Estimated by a model fitted to DFT

ML-estimated DFT-HSE06 run on monoclinic hafnium dioxide, (Ba_Hf + Mn_Hf) complex (remark: shallow levels aren't counted) finished: transition level above valence band (+1/0) = 0.85 eV